Estimated by a model fitted to DFT

ML-HSE06 predicts that the 1NN complex of the Be interstitial with Sb substituting for Sn in rutile SnO2 in P42/mnm has a binding energy for all-neutral constituents of -0.42 eV.
estimated HSE06 predicts that substitutional Hf on the Cu site next to W substituting for Cu in cuprite Cu2O has a binding energy at E_F = mid-gap of -0.18 eV.
ML-predicted HSE06 predicts that the -3 state of Fe_Y bound to a nearest-neighbour Y vacancy in YOF (rhombohedral) has a rate-limiting migration barrier of 2.84 eV.
ML-predicted HSE06 gives a complex of an iron atom occupying a tin site and titanium on the tin site in alpha-SnO in P4/nmm (remark: shallow levels aren't counted) a position of the +1/0 level above the VBM of 0.37 eV.
ML-predicted r2SCAN predicts that Sc(Zn) diffusing via V(Zn), q = -1 in ZnTe in F-43m (zinc-blende) has an energy barrier for diffusion (excluding formation) of 1.34 eV.
surrogate HSE06 gives the F_i-N_i pair in bixbyite In2O3 a pair binding energy (F_i(-1) + N_i(+2) → F_i–N_i(+1)) of 1.14 eV.
ML-predicted HSE06 predicts that the O vacancy immediately neighbouring In on the Hf sublattice in polar orthorhombic HfO2 (remark: shallow levels aren't counted) has a transition level for +2/+1 relative to the VBM of 0.34 eV.
ML-HSE06 predicts that Bi migration by the interstitial mechanism in BN in P63/mmc (hexagonal, charge +2) has a kinetic barrier to long-range diffusion of 0.63 eV.